Estimates for ideal, clean interfaces

Calculations on CuGaSe2(110) covered by SrNbO3(010) with ML-r²SCAN+rVV10 (remark: this method failed a lab check: work of separation) yield a work of separation of 1.19 J/m2. With ML-r²SCAN+rVV10, we obtain for Pnma Ni2Si(100) on P-3m1 Ta2C(10-10) a work of separation of 5.16 J/m2. Calculations on trigonal SiO2(01-11) covered by NdSb(100) with ML-r²SCAN+rVV10 (remark: this method failed a lab check: work of separation) yield a work of separation of 1.36 J/m2. Calculations on CoPt(001) covered by Rh2P(111) with ML-r²SCAN+rVV10 yield a work of separation of 3.04 J/m2. With ML-r²SCAN+rVV10, we obtain for TiSe2(0001) covered by CuAu(101) a work of separation of 0.89 J/m2. Calculations on Ge(111) covered by LiZnN(110) with ML-r²SCAN+rVV10 yield a work of separation of 1.56 J/m2. With ML-r²SCAN+rVV10, we obtain for LaSF(101) covered by Au(100) (remark: this method failed a lab check: work of separation) a work of separation of 1.05 J/m2. With ML-r²SCAN+rVV10, we obtain for LaZn(110) covered by Ti(0001) a work of separation of 2.8 J/m2. Calculations on SnWO4(010) covered by tetragonal MoO2(100) with ML-r²SCAN+rVV10 (remark: this method failed a lab check: work of separation) yield a work of separation of 0.54 J/m2. With ML-r²SCAN+rVV10, we obtain for Pm-3m HoHg(111) on Fm-3m Xe(100) (remark: this method failed a lab check: work of separation) a work of separation of 0.47 J/m2. With ML-r²SCAN+rVV10, we obtain for NbRh3(100) covered by NiSi2(110) a work of separation of 4.35 J/m2. With ML-r²SCAN+rVV10, we obtain for hexagonal Co(0001) covered by Ti2GaC(0001) a work of separation of 5.07 J/m2.